A fitted model's guesses (not simulated directly).

ML-r²SCAN predicts that a-InBaWSiOx (In:Ba:W:Si = 50:21:18:11) (remark: a learned potential made the glass) has a static dielectric constant of 14.
ML-r²SCAN gives amorphous Zn35Ge31Ni21As13 oxide (remark: a learned potential made the glass) a static dielectric constant of 10.
ML-r²SCAN gives a-Hf-Sc-O-N (cation ratio Hf:Sc = 77:23, N/(N+O) = 0.5) (remark: a learned potential made the glass) a static dielectric constant of 25.
ML-r²SCAN predicts that a-ZnGaAlOx (Zn:Ga:Al = 46:35:19) (remark: a learned potential made the glass) has a static dielectric constant of 11.
ML-r²SCAN gives a-BaZrYOx (Ba:Zr:Y = 70:20:10) (remark: a learned potential made the glass) a static dielectric constant of 18.
ML-r²SCAN predicts that a-Hf–Te–S (22 at.% Hf, 18 at.% Te and 60 at.% S) (remark: a learned potential made the glass) has a static dielectric constant of 17.
ML-r²SCAN gives amorphous P20Si7Se73 (remark: a learned potential made the glass) a static dielectric constant of 9.
ML-r²SCAN gives a-Si-Y-Al-O-N (cation ratio Si:Y:Al = 89:6:5, N/(N+O) = 0.16) (remark: a learned potential made the glass) a static dielectric constant of 5.3.
ML-r²SCAN gives amorphous As12Ge16B72 (remark: a learned potential made the glass) a static dielectric constant of 15.
ML-r²SCAN gives a-AlSiLaTeOx (Al:Si:La:Te = 32:29:24:15) (remark: a learned potential made the glass) a static dielectric constant of 12.
ML-r²SCAN predicts that amorphous aluminum lanthanum oxide (Al0.89La0.11O1.5) (remark: a learned potential made the glass) has a static dielectric constant of 10.
ML-r²SCAN gives a-Ge–Te–Se (27 at.% Ge, 38 at.% Te and 35 at.% Se) (remark: a learned potential made the glass) a static dielectric constant of 15.
ML-r²SCAN gives a-Ag–Ge–Se–S (23 at.% Ag, 11 at.% Ge, 47 at.% Se and 19 at.% S) (remark: a learned potential made the glass) a static dielectric constant of 16.
ML-r²SCAN predicts that amorphous tin gallium indium oxide (Sn0.39Ga0.35In0.26O1.695) (remark: a learned potential made the glass) has a static dielectric constant of 14.
ML-r²SCAN gives amorphous Ti82Ni18 oxide (remark: a learned potential made the glass) a static dielectric constant of 29.
ML-r²SCAN predicts that a-GeAs (atomic ratio Ge:As = 80:20) (remark: a learned potential made the glass) has a static dielectric constant of 23.
ML-r²SCAN predicts that a-Ta–B–H (34 at.% Ta, 35 at.% B and 31 at.% H, mass density 2.004 g cm⁻³) (remark: a learned potential made the glass) has a static dielectric constant of 16.
ML-r²SCAN predicts that a-Si-Ti-Al-O-N (cation ratio Si:Ti:Al = 88:9:3, N/(N+O) = 0.19) (remark: a learned potential made the glass) has a static dielectric constant of 5.5.
ML-r²SCAN predicts that a-Si-Ca-O-N (cation ratio Si:Ca = 93:7, N/(N+O) = 0.28) (remark: a learned potential made the glass) has a static dielectric constant of 5.7.
ML-r²SCAN predicts that a-Hf-Al-O-N (cation ratio Hf:Al = 84:16, N/(N+O) = 0.53) (remark: a learned potential made the glass) has a static dielectric constant of 23.
ML-r²SCAN predicts that a-HfNbOx (Hf:Nb = 85:15) (remark: a learned potential made the glass) has a static dielectric constant of 20.
ML-r²SCAN gives a-SnZnSiInOx (Sn:Zn:Si:In = 64:21:9:6) (remark: a learned potential made the glass) a static dielectric constant of 14.
ML-r²SCAN gives a-GaAlZnOx (Ga:Al:Zn = 50:41:9) (remark: a learned potential made the glass) a static dielectric constant of 10.
ML-r²SCAN predicts that amorphous aluminum boron scandium oxide (B/(Al+B+Sc) = 0.31, Sc/(Al+B+Sc) = 0.04) (remark: a learned potential made the glass) has a static dielectric constant of 7.3.
ML-r²SCAN predicts that amorphous Ge56As16Se26Te2 (remark: a learned potential made the glass) has a static dielectric constant of 22.
ML-r²SCAN predicts that amorphous Si90Sb10 oxide (remark: a learned potential made the glass) has a static dielectric constant of 4.3.
ML-r²SCAN predicts that a-TeYHfZrOx (Te:Y:Hf:Zr = 50:29:13:8) (remark: a learned potential made the glass) has a static dielectric constant of 17.
ML-r²SCAN gives a-Hf-Lu-O-N (cation ratio Hf:Lu = 84:16, N/(N+O) = 0.15) (remark: a learned potential made the glass) a static dielectric constant of 20.
ML-r²SCAN gives amorphous Zn45Sn36Al19 oxide (remark: a learned potential made the glass) a static dielectric constant of 13.
ML-r²SCAN predicts that a-TeBOx (Te:B = 63:37) (remark: a learned potential made the glass) has a static dielectric constant of 16.
ML-r²SCAN predicts that a-Sn–Sb–Te (11 at.% Sn, 28 at.% Sb and 61 at.% Te) (remark: a learned potential made the glass) has a static dielectric constant of 42.
ML-r²SCAN predicts that a-Y-Si-Hf-Zr-O-N (cation ratio Y:Si:Hf:Zr = 45:24:21:10, N/(N+O) = 0.49) (remark: a learned potential made the glass) has a static dielectric constant of 19.